A fitted model's guesses for real and hypothetical materials

Calculations on Pd$_{3}$Sc$_{5}$Sr$_{8}$Ba$_{6}$O$_{16}$ [P$\bar{4}$2m, tetragonal] with ML-DFT (r2SCAN) yield an estimated energy gap of 0.0 eV.